Wherever a method is named below, the value is a machine-learned estimate of what it would give, not a calculation or measurement. Some random noise has been added.

The predicted pair binding energy for silicon containing a single Al interstitial and interstitial W as nearest neighbours (remark: all defects neutral), using ML-predicted HSE06, is 1.2 eV.
The ML-predicted r2SCAN functional places the segregation energy (energy change on moving the dopant from inside the semiconductor to its most stable interface site) for MoB on SiGe(001) with Be at a site normally held by Si at the interface (remark: an idealized interface) at -1.3 eV.
System: the defect in silicon made by adding the S interstitial to a vacancy with one P on neighbouring lattice sites; functional: ML-predicted HSE06; trap binding energy (last interstitial only, all species neutral, positive if trapped): 5.1 eV.
The table lists the ML-predicted HSE06 pair binding energy for the Fe_i defect and Re on the Mg sublattice on neighbouring sites in MgO (remark: all defects neutral) as about 2.73 eV.
In ML-predicted HSE06, the pair stabilization energy (energy saved by combining two neutral defects into a neutral complex) associated with a defect pair in Si2N2O with the Re-on-Si substitution next to an interstitial Li atom is 5.0 eV.
Note on the Rh(111)/β-YF3-type YF3(010) boundary decorated with a sheet density of 1.3e15 Mn atoms per cm² (remark: this method failed a lab check: a work of adhesion's change between two substrates): interfacial work of separation (both surfaces relaxed, impurity retained by the one that binds it more strongly) with ML-predicted r2SCAN+rVV10 is 0.8 J/m².
ML-predicted HSE06 | a single Cr atom replacing Ge as a nearest neighbour of one B atom in place of a host Ge atom in germanium | defect binding energy (pair and separate parts all uncharged, positive means bound) | about 0.1 eV
[ML-predicted HSE06] The neutral complex binding energy for a pair of adjacent defects in zircon, ZrSiO4 comprising a single La atom replacing Zr and the V_Si defect is -0.4 eV.
With the ML-predicted HSE06 functional, the full dissociation energy (cost of separating the cluster into a vacancy and individual dopants, all neutral) for a vacancy with one Bi and one Al on neighbouring lattice sites in germanium works out to about 2.3 eV.
For the neutral-pair binding energy for F on the P sublattice next to a single H interstitial in zinc-blende InP, the ML-predicted HSE06 value is 2.4 eV.
Applied to the nearest-neighbour pair of the B interstitial and an interstitial Ti atom in In0.5Ga0.5As, with In and Ga in alternate (001) planes (the real alloy is mostly random) (remark: all defects neutral), ML-predicted HSE06 gives the pair binding energy as 1.5 eV.
ML-predicted r2SCAN predicts the best-site segregation energy (interface minus semiconductor interior) for the ScCu/Si(001) interface with substitutional Bi (remark: an idealized interface) to be -0.8 eV.
Entry for substitutional Al at the interface of Si(001) with an overlayer of BaGe (remark: an idealized interface): ML-predicted r2SCAN minimum segregation energy (interface minus semiconductor interior, at the most favourable site) = -0.98 eV.
Density functional theory with ML-predicted HSE06 puts the interstitial trapping energy for the Zn interstitial added to a complex of one vacancy and two Zn on adjoining lattice sites in Ge (remark: all defects neutral) at 3.5 eV.
For a system consisting of the Sc_i defect directly beside the Ta_i defect in bixbyite Sc2O3, the ML-predicted HSE06 neutral-state binding energy is -0.6 eV.
